Machine-learning estimates, not calculations

With ML-predicted HSE06, we obtain for a complex of Be replacing a Zn atom and Li in place of one Zn atom in wurtzite ZnO a binding energy of the 0 complex of 0.52 eV.
Calculations on molybdenum replacing a copper atom paired with interstitial potassium in cuprite Cu2O with ML-HSE06 yield a binding energy for all-neutral constituents of 0.15 eV.
With ML-HSE06, we obtain for one Fe atom in an interstitial position and C occupying one Mg site side by side in rock-salt MgO (remark: shallow levels aren't counted) a +3/+2 level, VBM-referenced of 2.98 eV.
Calculations on a complex of Hf replacing a Zr atom and a Ni atom at an interstitial site in monoclinic ZrO2 (P21/c) with ML-estimated HSE06 yield a binding energy for all-neutral constituents of 0.06 eV.
With ML-estimated HSE06, we obtain for the V_O-Cu_i pair in alpha-Al2O3 (R-3c) a binding energy for all-neutral constituents of 2.91 eV.
With ML-predicted HSE06, we obtain for Ti in place of one B atom beside Al in place of one B atom in h-BN a charge-neutral pair binding energy of 0.33 eV.
Calculations on Ag on Zn's site next to interstitial N in zinc-blende ZnSe (F-43m) with estimated HSE06 yield a binding energy (attraction positive) for Ag_Zn(-1) + N_i(-1) → Ag_Zn–N_i(-2) of -0.35 eV.
With estimated HSE06, we obtain for the C_Cd-Cl_Te complex in zinc-blende CdTe (F-43m) (remark: shallow levels aren't counted) a transition level above valence band (0/-1) of 1.48 eV.
With surrogate HSE06, we obtain for a complex of C in place of one O atom and W substituting for Hf in polar orthorhombic HfO2 (Pca21) a charge-conserving binding energy for C_O(-2) + W_Hf(0) → C_O–W_Hf(-2) of 0.78 eV.
With surrogate HSE06, we obtain for a Li interstitial beside a Zr atom occupying an Y site in bixbyite Y2O3 a binding energy of the pair in charge state 0 of 0.65 eV.
With surrogate HSE06, we obtain for the Cl interstitial adjacent to B occupying one C site in 3C-SiC a fixed-charge binding energy (q = +1) of 1.58 eV.
Calculations on a Na atom at an interstitial site beside a vacancy on the Sc site in bixbyite Sc2O3 with ML-predicted HSE06 yield a binding energy (positive if they attract) (Fermi level at mid-gap) of 2.43 eV.
With ML-predicted r2SCAN, we obtain for the 0 state of Ru(Si) diffusing via V(Si) in Si (diamond-cubic) an energy barrier for diffusion (excluding formation) of 1.8 eV.
With ML-predicted HSE06, we obtain for Zn substituting for Hf as a nearest neighbour of a single Lu atom replacing Si in hafnon, HfSiO4 a charge-conserving binding energy for Lu_Si(0) + Zn_Hf(-1) → Lu_Si–Zn_Hf(-1) of 1.47 eV.
With surrogate HSE06, we obtain for O on the N site next to Sr replacing an Al atom in wurtzite AlN a binding energy (positive if they attract) (between neutral defects) of 5.71 eV.
Calculations on the 0 state of Ge on interstitial sites in YF3 (orthorhombic) with ML-predicted r2SCAN yield an activation energy for migration of 0.76 eV.
Calculations on interstitial Ga next to a single O atom replacing N in hexagonal GaN with estimated HSE06 (remark: shallow levels aren't counted) yield a +2/+1 charge-state transition energy above the VBM of 2.5 eV.
With estimated HSE06, we obtain for Te in place of one O atom beside C replacing an O atom in hexagonal La2O3 (remark: shallow levels aren't counted) a transition level above valence band (+4/+2) of 2.78 eV.
With surrogate r2SCAN, we obtain for vacancy-mediated As_Ga (V_Ga partner) carrying total charge -3 in Ga2O3 (β-phase) a migration energy of 2.7 eV.
With estimated r2SCAN, we obtain for the Mo interstitial in the +6 charge state in SnO2 (rutile) a diffusion barrier of 1.29 eV.
With surrogate HSE06, we obtain for the 1NN complex of C occupying one S site with substitutional Li on the W site in 2H-WS2 (P63/mmc) (remark: shallow levels aren't counted) a (-2/-3) level measured from the valence band maximum of 1.31 eV.
Calculations on the Al_Si-Sr_Si complex in α-quartz SiO2 with estimated HSE06 yield a stabilization energy of the pair in Al_Si(-1) + Sr_Si(-2) → Al_Si–Sr_Si(-3) of -1.81 eV.
Calculations on the K_i defect in the first coordination shell of the Co interstitial in bulk 2H-WSe2 with ML-estimated HSE06 (remark: shallow levels aren't counted) yield a +2/+1 charge-state transition energy above the VBM of 1.07 eV.
With surrogate r2SCAN, we obtain for the C_N–V_N complex in the +2 charge state in Si2N2O (Cmc21) (orthorhombic) a migration enthalpy of 3.98 eV.